Output of a DFT surrogate for real and hypothetical materials

Y13Gd3O24 (P1) / ML-r²SCAN / estimated band gap 4.40 eV
CaCu2SiSeS3 (Cm, monoclinic), (010) face, from the bulk band edges / ML-r²SCAN / ionization energy 5.19 eV
La2O2(SeO4) (C2/c, monoclinic), neutral selenium vacancy (VSe), Se-rich / ML-r²SCAN / formation energy 6.18 eV
LuW/amorphous ZrO2 interface / ML-r²SCAN (remark: a learned potential made the glass; this method failed a lab check) / effective work function 3.57 eV
Li10N3At (P-6m2, hexagonal) / ML-r²SCAN / estimated band gap 1.98 eV
RaSr3Sb8O24 (C2/m, monoclinic), lithium dopant on a strontium site (LiSr) / ML-r2SCAN with HSE06 band edges (remark: further charges may be stable) / transition level above valence band (0/-1) 1.43 eV
Sr3FeCr8O16 (P1, triclinic) / ML-r2SCAN+U / formation energy -2.52 eV per atom
melt-quenched amorphous Ge27As62Sb11 / ML-r2SCAN+D3 (remark: a learned potential made the glass) / estimated gap without tail states 1.23 eV
TeSeO4 (Pmmn, orthorhombic), (001) face / ML-r²SCAN / ionization energy 6.95 eV
SiC2N4 (100) (Pn-3m)/Cr3C (010) (Pnma) interface, lattice match 2 / ML-r2SCAN+rVV10 (remark: this method failed a lab check) / work of separation 2.95 J/m²
ML MoSi2N4/RuO2 (110) / ML-r2SCAN+rVV10 with HSE06 band edges (remark: this method failed a lab check) / electron barrier 1.49 eV
ZrS (001) (P4/nmm)/GeSb2Te4 (0001) (R-3m) interface / ML-r2SCAN+rVV10 (remark: this method failed a lab check) / work of separation 0.45 J/m²